Estimated by a model fitted to DFT

tetragonal ZrO2, argon diffusing interstitially, charge state 0 | surrogate HSE | migration barrier: 1.35 eV
monoclinic HfO2, complex formed by hafnium-site cadmium and hafnium-site yttrium (Cd_Hf–Y_Hf) | surrogate HSE | binding energy (positive if they attract) (between neutral defects): 0.84 eV
HfZrO4 (Pc), complex formed by an oxygen-on-zirconium antisite and hafnium-site yttrium (O_Zr–Y_Hf), alloy with ordered site occupancy | ML-HSE | binding energy (positive if they attract) (O_Zr(-3) + Y_Hf(-1) → O_Zr–Y_Hf(-4)): 0.25 eV
α-Al2O3, complex formed by aluminum-site zirconium and potassium in an interstitial position (Zr_Al–K_i) | ML-HSE | binding energy (positive if they attract) (Zr_Al(+1) + K_i(+1) → Zr_Al–K_i(+2)): -0.25 eV
zircon-type ZrSiO4, complex formed by zirconium-site tungsten and zirconium-site yttrium (W_Zr–Y_Zr) | ML-predicted HSE | binding energy (positive if they attract) (W_Zr(-1) + Y_Zr(-1) → W_Zr–Y_Zr(-2)): -0.23 eV
zinc-blende GaAs (F-43m), C on As's site next to Ta on Ga's site | ML-predicted HSE | binding energy (positive if they attract) (between neutral defects): 1.36 eV
wurtzite AlN (P63mc), Se on N's site next to Te on N's site | ML-HSE (remark: shallow levels aren't counted) | transition level above valence band (+1/0): 4.93 eV
cubic In2O3, complex formed by indium-site calcium and the oxygen self-interstitial (Ca_In–O_i) | ML-predicted HSE (remark: shallow levels aren't counted) | transition level above valence band (+2/+1): 0.18 eV
bixbyite Sc2O3, diffusion of the F_O-V_O complex, charge state +1 | ML-r²SCAN | migration barrier: 2.29 eV
β-Si3N4 (P63/m), Ge on Si's site next to interstitial Li | ML-HSE | binding energy (positive if they attract) (Ge_Si(0) + Li_i(+1) → Ge_Si–Li_i(+1)): 0.09 eV
ordered zinc-blende SiGe, palladium diffusing interstitially, charge state +2 | ML-r²SCAN | migration barrier: 0.66 eV
β-Ga2O3 (C2/m), interstitial Li next to interstitial O | estimated HSE | binding energy (positive if they attract) (between neutral defects): 1.56 eV
wurtzite GaN (P63mc), Cd on Ga's site next to Na on Ga's site | surrogate HSE (remark: shallow levels aren't counted) | transition level below conduction band (0/-1): 2.44 eV
HfSiO4 (I41/amd), Sb migration by the interstitial mechanism, zircon-type, charge +1 | estimated r²SCAN | migration barrier: 0.63 eV
zinc-blende BAs, complex formed by boron-site manganese and a boron vacancy (Mn_B–V_B) | ML-predicted HSE (remark: shallow levels aren't counted) | transition level below conduction band (-1/-2): 0.61 eV
InGaZnO4 (P2/m), complex formed by oxygen-site silicon and indium-site zirconium (Si_O–Zr_In), alloy with ordered site occupancy | ML-predicted HSE (remark: shallow levels aren't counted) | transition level above valence band (+3/+1): 1.57 eV
hexagonal La2O3, complex formed by lanthanum-site aluminum and lanthanum-site phosphorus (Al_La–P_La) | estimated HSE (remark: shallow levels aren't counted) | transition level above valence band (+3/+2): 0.51 eV
4H-SiC (P6_3mc), complex formed by silicon-site arsenic and copper in an interstitial position (As_Si–Cu_i) | surrogate HSE | binding energy (positive if they attract) (Fermi level at the valence band's top): -0.44 eV
WSe2 (P63/mmc), Br migration by the interstitial mechanism, bulk 2H, charge +1 | estimated r²SCAN | migration barrier: 1.25 eV
α-quartz SiO2 (P3_221), complex formed by oxygen-site sulfur and a silicon-on-oxygen antisite (S_O–Si_O) | estimated HSE (remark: shallow levels aren't counted) | transition level above valence band (+2/+1): 2.68 eV
c-Si, complex formed by a substitutional nitrogen dopant and chromium in an interstitial position (N_Si–Cr_i) | ML-HSE | binding energy (positive if they attract) (Fermi level at the valence band's top): 0.72 eV
MgO (Fm-3m), C on O's site next to Ni on Mg's site | surrogate HSE (remark: shallow levels aren't counted) | transition level below conduction band (+1/0): 3.92 eV
zinc-blende CdTe, molybdenum diffusing interstitially, charge state +1 | ML-HSE | migration barrier: 0.88 eV
ZnS (F-43m), F migration by the interstitial mechanism, zinc-blende, charge -1 | ML-r²SCAN | migration barrier: 1.16 eV